# Predictions of a model fitted to DFT (not calculations)

ML-r2SCAN+rVV10 run on rhombohedral CaCN2(01-12)/cubic Y2O3(110) stack (remark: this method failed a lab check) finished: W_sep = 1.22 J/m²
ML-r2SCAN+rVV10 run on I4/mcm Ni2B(211) on I4/mcm SrS2(100) (remark: this method failed a lab check) finished: W_sep = 1.88 J/m²
ML-r2SCAN+rVV10 run on cubic MgSe2(110)/TiO2(100) (P4_2/mnm) stack, coincidence cell 2 (remark: this method failed a lab check) finished: W_sep = 0.75 J/m²
ML-r2SCAN+rVV10 run on full-Heusler Co2FeAl(110)/tetragonal TiAl3(001) stack (remark: this method failed a lab check) finished: W_sep = 4.23 J/m²
ML-r2SCAN+rVV10 run on bcc Cr(100)/orthorhombic OsP2(101) stack, coincidence cell 2 (remark: this method failed a lab check) finished: W_sep = 3.74 J/m²
ML-r2SCAN+rVV10 run on R-3c Cr2O3(10-11) on Fd-3m C(100) (remark: this method failed a lab check) finished: W_sep = 2.94 J/m²
ML-r2SCAN+rVV10 run on Fm-3m LaTe(100) on F-43m AlSb(111)B, fit 2 (remark: this method failed a lab check) finished: W_sep = 1.25 J/m²
ML-r2SCAN+rVV10 run on rhombohedral Ga3PO7(11-20)/cubic CaSe(100) stack (remark: this method failed a lab check) finished: W_sep = 1.41 J/m²
ML-r2SCAN+rVV10 run on tetragonal Co2B(110)/cubic NbO(110) stack (remark: this method failed a lab check) finished: W_sep = 3.66 J/m²
ML-r2SCAN+rVV10 run on Pm-3m FeCo(110) on Fm-3m PbF2(111) (remark: this method failed a lab check) finished: W_sep = 0.92 J/m²
ML-r2SCAN+rVV10 run on monoclinic InGa3N4(010) [wurtzite (11-20)]/tetragonal Ga2AsP(100) [zincblende (110)] stack (remark: this method failed a lab check) finished: W_sep = 1.38 J/m²
ML-r2SCAN+rVV10 run on MAX-phase Zr2InN(0001)/cubic LaS(100) stack (remark: this method failed a lab check) finished: W_sep = 1.91 J/m²
ML-r2SCAN+rVV10 run on rhombohedral Ga2O3(01-12)/tetragonal Sr3Ti2O7(001) stack (remark: this method failed a lab check) finished: W_sep = 1.79 J/m²
ML-r2SCAN+rVV10 run on rhombohedral TlBiS2(10-14)/anti-K2NiF4-type Ca4P2O(001) stack (remark: this method failed a lab check) finished: W_sep = 0.95 J/m²
ML-r2SCAN+rVV10 run on α-SrTa2O6(001)/tetragonal GeO2(100) stack, coincidence cell 2 (remark: this method failed a lab check) finished: W_sep = 1.17 J/m²
ML-r2SCAN+rVV10 run on orthorhombic Mo2C(010)/tetragonal PrSF(001) stack (remark: this method failed a lab check) finished: W_sep = 2.03 J/m²